# Output of a DFT surrogate for materials that may not exist (not calculations)

ML-r2SCAN run on AgMg2S4Sc (No. 121) finished: electronic permittivity = 4.71
ML-r2SCAN and r2SCAN+rVV10 run on InNaTe2 (No. 140) finished: electronic permittivity = 8.2
ML-r2SCAN run on Cs8Nb4Hg3O17 (Cc) finished: electronic permittivity = 3.21
ML-r2SCAN run on Al2InSc3Se9 (No. 36) finished: electronic permittivity by r2SCAN = 6.94
ML-r2SCAN run on Y(SeO4)F (C2/m) finished: electronic permittivity = 2.71
ML-r2SCAN run on NaAlH4 (Pnma) finished: electronic permittivity = 2.73
ML-HSE06 run on Cs3MgVZnSe6 (C2/m) finished: electronic permittivity = 4.73
ML-HSE06 run on CuGaSTe (No. 24) finished: electronic permittivity = 8.1